Surrogate-model predictions

Within ML-estimated HSE06, Li on Hf's site next to W on Hf's site in monoclinic HfO2 (P21/c) (remark: shallow levels aren't counted) is found to have a ε(-3/-4) − E_V of 5.62 eV.

The Nb_Al-Zn_Al pair in α-Al2O3 was studied in ML-HSE06, where its binding energy (positive if they attract) (Nb_Al(0) + Zn_Al(-1) → Nb_Al–Zn_Al(-1)) equals 0.12 eV.

Within surrogate HSE06, a nearest-neighbor pair of interstitial Mn and substitutional N on the O sublattice in crystalline InGaZnO4, with Ga and Zn ordered in rows (remark: shallow levels aren't counted) is found to have a E(+3/+2) − E_VBM of 1.09 eV.

Platinum on a lattice site neighboring the vanadium interstitial in c-silicon was studied in surrogate DFT-HSE06, where its E_b ((Pt_Si-vanadium_i)[+2] formed from Pt_Si[0] + vanadium_i[+2], positive = bound) equals 0.85 eV.

Within surrogate HSE06, Cu on Ga's site next to Y on Ga's site in wurtzite GaN is found to have an energy gain upon Cu_Ga(-1) + Y_Ga(0) → Cu_Ga–Y_Ga(-1) of 0.16 eV.

Within ML-estimated HSE06, interstitially diffusing Ta, q = 0 in ZrSiO4 (zircon-type) is found to have a migration barrier of 0.61 eV.

The interstitial As atom in the -1 charge state in SnO2 (rutile) was studied in ML-predicted HSE06, where its kinetic barrier to long-range diffusion equals 0.88 eV.

Ge_int, q = 0 in zinc-blende CdTe was studied in surrogate r2SCAN, where its long-range migration barrier equals 0.53 eV.

Within ML-HSE06, C on the Si site paired with a F atom at an interstitial site in 3C-SiC (F-43m) is found to have a binding energy (positive if they attract) (Fermi level at mid-gap) of 0.65 eV.

Within ML-HSE06, Sb on the Zr sublattice and substitutional Li on the Hf site side by side in HfZrO4 (Pc) (an ordered alloy) (remark: shallow levels aren't counted) is found to have a +1/0 thermodynamic level (from VBM) of 1.05 eV.

A single Be interstitial and a single Ga vacancy on neighbouring sites in beta-Ga2O3 was studied in surrogate HSE06 (remark: shallow levels aren't counted), where its transition level for +1/0 relative to the VBM equals 0.85 eV.

A complex of oxygen at an interstitial site and vanadium at an interstitial site in zinc-blende boron arsenide was studied in estimated HSE06 hybrid DFT, where its binding energy (positive if they attract) (between neutral defects) equals 0.63 eV.

A Nb_Ga substitution beside a C atom occupying a Ga site in zinc-blende GaP was studied in ML-predicted HSE06, where its Fermi-level-dependent binding energy at the conduction band's bottom equals 0.39 eV.

Within ML-estimated r2SCAN, Ti-site Cd with an adjacent Ti vacancy in TiN (rock-salt) is found to have a kinetic barrier to long-range diffusion of 3.38 eV.

Within estimated HSE06, S on the O site paired with a missing O atom in m-ZrO2 is found to have a complex binding energy for total charge +4 of 0.34 eV.

Selenium migration by the vacancy mechanism in GeO2 (P3121) (α-quartz, on O's site, paired with a vacancy of O, charge 0) was studied in ML-r2SCAN, where its activation energy for migration equals 3.49 eV.

Within ML-HSE06, a nearest-neighbor pair of a H_i interstitial and arsenic in place of one oxygen atom in hafnon, HfSiO4 is found to have a pair binding energy (As_O(+1) + H_i(+1) → As_O–H_i(+2)) of 0.39 eV.

Within surrogate HSE06, the As_P-Sn_In complex in zinc-blende InP is found to have a binding energy (positive if they attract) (between neutral defects) of 0.03 eV.

The V_N-V_N complex in β-Si3N4 (P63/m) was studied in estimated HSE06, where its binding energy (positive if they attract) (between neutral defects) equals 1.67 eV.

Within estimated HSE06, a C interstitial paired with interstitial H in anatase TiO2 (remark: shallow levels aren't counted) is found to have a +5/+3 level relative to the VBM of 2.78 eV.

Within estimated HSE06, a complex of substitutional C on the N site and La at a site normally held by B at nearest-neighbour separation in bulk hexagonal BN is found to have a binding energy (positive if they attract) (between neutral defects) of 1.15 eV.

Within ML-estimated HSE06, an interstitial Co atom and As at a site normally held by O side by side in fluorite CeO2 (remark: shallow levels aren't counted) is found to have a transition level for 0/-1 relative to the VBM of 3.33 eV.

Within ML-estimated HSE06, the Ga_Zn-Re_Zn complex in wurtzite ZnO (remark: shallow levels aren't counted) is found to have a (+3/+2) level measured from the valence band maximum of 1.55 eV.

A fluorine atom at an interstitial site paired with a Ni_i interstitial in rhombohedral LaAlO3 was studied in ML-estimated HSE06, where its binding energy (positive if they attract) (F_i(-1) + Ni_i(+1) → F_i–Ni_i(0)) equals 0.58 eV.